All values below are estimates from a machine-learned model of what the named method would give, not calculations or measurements. Some random noise has been added.

The estimated r2SCAN data give the relaxed interfacial work of separation for an interface holding C impurities at 3.7e14 cm⁻² between Pt(001) and lithium niobate-type LiNbO3(11-20) (remark: not checked against measurements) as about 0.36 J/m².
The value we adopt for the estimated r2SCAN+rVV10 relaxed work of separation (impurity left on the energetically preferred surface) of the Cu3Au(111)/rutile-type IrO2(101) boundary decorated with 8.2e14 H atoms per square centimetre (remark: this method has passed no lab check, and failed one on pairs that react) is 1.73 J/m2.
The short answer is that the estimated HSE06 neutral complex binding energy for the first-neighbour pair formed by Bi at a site normally held by O and W at an interstitial site in ZrO2 (P21/c) is about 2.6 eV.
Checked the estimated HSE06 pair binding energy (neutral charge states, negative if unbound) for the 1NN complex of Cd at a site normally held by Ge with substitutional Re on the Ge site in Ge (Fd-3m) and got 0.0 eV.
Using estimated r2SCAN+rVV10, we find that the film-substrate work of separation (including relaxation, with the impurity remaining on the surface where it is more stable) for an overlayer of TiN(001) on MnP-type PtSi(011) with S impurities at 9.4e14 cm⁻² at the buried interface (remark: this method has passed no lab check, and failed one on pairs that react) is 1.6 J/m2.
System: interstitial Au added to the vacancy-dopant cluster B4V in germanium; functional: estimated HSE06; incremental binding energy (separate cluster and interstitial minus the combined complex, all neutral): 4.06 eV.
Our estimated HSE06 estimate of the defect-pair binding energy for the first-neighbour pair formed by a single Ti atom replacing Zn and the Zn monovacancy in zinc-blende ZnS (remark: all defects neutral) is about 4.61 eV.
The segregation energy that estimated r2SCAN assigns to one N atom in an interstitial position placed at the amorphous Ga2O3-on-Ge(001) interface (remark: an idealized interface; a learned potential made the glass) is -0.7 eV.
Modelling a complex of Ta at an interstitial site and Pd on a host lattice site at nearest-neighbour separation in Ge with estimated HSE06, one finds that the neutral-pair binding energy (positive when the pair is more stable than its separate neutral parts) is 2.1 eV.
The estimated r2SCAN functional places the solute segregation energy (energy with the dopant at its preferred interface site less that with it in the semiconductor) for P on a host lattice site at an interface site in the Au (fcc)/Ge(001) stack (remark: an idealized interface) at -1.3 eV.
As for one S atom in an interstitial position at the interface of Si(001) with an overlayer of alpha-FeSi2 (tetragonal) (remark: an idealized interface), the segregation energy (negative when the best interface site is more stable than a site inside the semiconductor) with estimated r2SCAN comes out at -2.79 eV.
